Wherever a method is named below, the value is a machine-learned estimate of what it would give, not a calculation or measurement. Some random noise has been added.

Based on ML-predicted HSE06, the Eb (isolated defects minus complex) for neutral defects for As on Ge's site next to S on Ge's site in diamond-cubic Ge (Fd-3m) is estimated at about 1.5 eV.
The ML-predicted HSE06 prediction for the association energy (energy cost of separating the pair) for neutral defects of the zirconium-arsenic pair (Zr$_\text{i}$–As$_\text{Zn}$) in zinc blende ZnSe is 2.61 eV.
What does ML-predicted r2SCAN give for the work of separation (relaxed, with the impurity staying on whichever surface gives the lower energy) of the interface between Cr(110) and Sn-ended Zr<sub>2</sub>SnC(0001) (211 MAX structure) containing C impurities at 1.2e15 cm⁻² (remark: not checked against measurements)? about 1.6 J m-2.
According to ML-predicted r2SCAN, the interfacial dopant segregation energy for Sb occupying one Si site at an interface site in the Ti<sub>2</sub>N/Si(001) stack (remark: an idealized interface) equals -0.76 eV.
Result for the Ag(111)/Ta<sub>2</sub>O<sub>5</sub>(100) (B-type pentoxide structure) junction incorporating O impurities at 9.4e14 cm⁻² (remark: not checked against measurements), ML-predicted r2SCAN level, interfacial work of separation (both surfaces relaxed, impurity retained by the one that binds it more strongly): about 0.4 J m-2.
Applied to an overlayer of Pb(001) on TaN-ended TaN(11-21) (ε-TaN structure) with 13.3 Cl atoms per square nanometre at the buried interface (remark: not checked against measurements), ML-predicted r2SCAN gives the work of separation (relaxed separated slabs minus the joined interface, per unit area, with the impurity on its preferred side) as 1.40 J m-2.
Result for O_Ge-N_i in zinc-blende SiGe (F-43m, no. 216, an ordered alloy), ML-predicted HSE06 level, binding energy (positive = bound) for neutral pair from neutral constituents: 2.6 eV.
Going by ML-predicted HSE06, the Eb for neutral defects (energy cost of separating the pair) for a Te–Fe defect pair (Te(Ge)–Fe(Ge)) in α-Ge should be 2.0 eV.
In the case of a film of Co(0001) on SiO<sub>2</sub>(101) (α-cristobalite structure) with Al at an areal density of 4.9 nm^-2 at the interface (remark: this method failed a lab check: a work of adhesion's change between two substrates), the relaxed work of separation from ML-predicted r2SCAN+rVV10 is 0.9 J m-2.
Question: For Zr at an interstitial site at the interface that Si(110) forms with CaGe (remark: an idealized interface), what is the minimum segregation energy (interface minus semiconductor interior, at the most favourable site) in ML-predicted r2SCAN? Answer: -0.97 eV.
Using ML-predicted HSE06, we find that the binding energy (positive if they attract) (between neutral defects) for an interstitial Al atom paired with a substitutional Li atom (Al_{i}–Li_{Ge}) in germanium is 4.2 eV.
The predicted segregation energy for the Ta interstitial at the interface between ZrSi<sub>2</sub> (C49) and Ge(001) (remark: an idealized interface), using ML-predicted r2SCAN, is -3.2 eV.
With ML-predicted HSE06, the trap binding energy (last interstitial only, all species neutral, positive if trapped) for O at an interstitial site trapped by a single N2V defect in elemental silicon-I is about 2.4 eV.
